All values below are estimates from a machine-learned model of what the named method would give, not calculations or measurements. Some random noise has been added.

Next is B-type pentoxide-type niobium pentoxide (111) coated with silver(001), with 6.0e14 atoms/cm² of Zr at the boundary (remark: this method failed a lab check: a work of adhesion's change between two substrates), where ML-r²SCAN+rVV10 puts the relaxed separation work (lower of the values for leaving the impurity on the film or on the substrate) at 1.3 J m⁻².
We consider the titanium nitride (001)-on-Al-terminated 211 MAX-type Ti<sub>2</sub>AlC(0001) interface carrying a sheet density of 1.2e15 F atoms per cm² (remark: this method has passed no lab check, and failed one on pairs that react), for which the ML-r²SCAN+rVV10 relaxed separation work (lower of the values for leaving the impurity on the film or on the substrate) is 1.4 J m⁻².
The predicted interfacial work of separation (both surfaces relaxed, impurity retained by the one that binds it more strongly) for the iridium(111)/rock salt-type potassium chloride (001) junction incorporating S at an areal density of 8.2 nm^-2 (remark: this method failed a lab check: a work of adhesion's change between two substrates), using ML-r²SCAN+rVV10, is about 0.4 J m⁻².
Note on the copper(001)-on-V-terminated 211 MAX-type vanadium aluminum carbide (0001) interface carrying 6.0 atoms/nm² of C (remark: not checked against measurements): relaxed adhesion energy (work per area to split the interface, minimized over which surface keeps the impurity) with ML-r2SCAN is 3.9 J m⁻².
